Surrogate-model predictions

According to ML-predicted HSE06, a pair made of N-site O and a Be interstitial in GaN (gallium mononitride) (remark: shallow levels aren't counted) has a transition level above valence band (+3/+1) of 2.56 eV.

According to ML-HSE06, a pair made of As-site C and Ga-site P in GaAs (gallium monoarsenide) has a binding energy (positive if they attract) (between neutral defects) of 1.36 eV.

According to ML-estimated HSE06, a pair made of Si-site As and a Fe interstitial in sinoite (disilicon dinitride oxide) has a binding energy (positive if they attract) (between neutral defects) of 1.94 eV.

According to estimated HSE06, a pair made of Ga-site Y and a Ni interstitial in β-gallia (C2/m, #12) has a binding energy (positive if they attract) (Y_Ga(0) + Ni_i(0) → Y_Ga–Ni_i(0)) of 0.16 eV.

At the surrogate HSE06 level, a pair made of Hf-site Mn and Hf-site Sr in baddeleyite-type hafnium dioxide (remark: shallow levels aren't counted) shows a transition level above valence band (-2/-3) of 2.36 eV.

According to ML-estimated HSE06, a pair made of Ga-site Ge and Zn-site Mg in InGaZnO4 (indium gallium zinc oxide) (P2/m, #10) (modeled as an ordered alloy) has a binding energy (positive if they attract) (Ge_Ga(+1) + Mg_Zn(0) → Ge_Ga–Mg_Zn(+1)) of 0 eV.

According to estimated HSE06, B on Zr's site next to S on O's site in monoclinic ZrO2 (P21/c) has a binding energy (positive if they attract) (B_Zr(-1) + S_O(0) → B_Zr–S_O(-1)) of 1.88 eV.

According to ML-predicted HSE06, interstitial Be (Be_i) diffusion in AlAs (aluminium arsenide) (q = 0) has a migration barrier of 0.69 eV.

At the ML-predicted HSE06 level, a pair made of La-site P and La-site Ti in A-lanthanum(III) oxide shows a binding energy (positive if they attract) (P_La(0) + Ti_La(+1) → P_La–Ti_La(+1)) of 0.63 eV.

According to ML-predicted HSE06, a pair made of O at a substitutional site and a Be interstitial in cubic diamond (carbon) (remark: shallow levels aren't counted) has a transition level below conduction band (+1/0) of 3.2 eV.

At the ML-estimated HSE06 level, a pair made of Ge-site B and Ge-site Zr in quartz-type germanium oxide (remark: shallow levels aren't counted) shows a transition level below conduction band (+1/0) of 4.68 eV.

At the ML-estimated HSE06 level, a pair made of B-site Ga and N-site I in hexagonal boron nitride (remark: shallow levels aren't counted) shows a transition level above valence band (+2/+1) of 2.31 eV.

At the surrogate HSE06 level, a pair made of Hf-site Re and Hf-site Si in ordered Hf0.5Zr0.5O2 (Pc, #7) (modeled as an ordered alloy) shows a binding energy (positive if they attract) (Re_Hf(-1) + Si_Hf(0) → Re_Hf–Si_Hf(-1)) of 0.15 eV.

According to ML-HSE06, a pair made of Si-site B and C-site H in 4H-carborundum (remark: shallow levels aren't counted) has a transition level above valence band (-1/-2) of 2.22 eV.

According to surrogate HSE06, a pair made of O-site I and a H interstitial in rutile (titanium(IV) oxide) (remark: shallow levels aren't counted) has a transition level above valence band (+5/+4) of 0.25 eV.

According to ML-predicted HSE06, a pair made of Zn-site In and a Cr interstitial in ZnO (zinc monoxide) has a binding energy (positive if they attract) (In_Zn(+1) + Cr_i(0) → In_Zn–Cr_i(+1)) of 0.13 eV.